Estimates, from a fitted model

For each compound: ML-estimated highest optical phonon frequency [cm⁻¹]; ML-estimated shear modulus [GPa]; ML-estimated Debye θ [K]
ZrNF: 678 80 513
Eu₁₁Pb₃Al₈: 210 24 199
Cd₂O₆: 1010 28 315
AlIO: 885 19 240
Ca₄Sb₃: 220 22 234
Ba₂Fe₃As₂O₂: 439 43 290
Si0.99Ge0.01O2: 1172 44 578
Al₀.₀₀₃Cr₂.₅O₃.₅₀₁Zn₀.₉₉₄: 586 70 529
V₀.₄Mo₀.₆N₁.₀₃: 639 200 715
AsCRbSe: 1434 6.2 136
C₇NCl₇: 1688 4.5 192
NaSb(GeN)2: 728 38 342
Co₂SO₆: 1257 40 414
Cu₀.₇₄Sr₀.₂₆MoO₄ (I4₁/a): 933 33 364
NbTlSi₃O₉: 1183 40 422
Yb₂Fe: 178 14 149
NdAuSi: 293 44 261
CaIr₀.₁₁Pt₀.₈₉O₃: 661 68 390
CoZrO3: 678 75 516
Cs₂KRh(CN)₆: 2154 7.0 171
BaI₂O₁₀: 926 15 220
Sm₃FeO₆: 644 61 412
Hf₂BePtO₇: 861 90 438
Nb7Co3SbO22: 868 68 484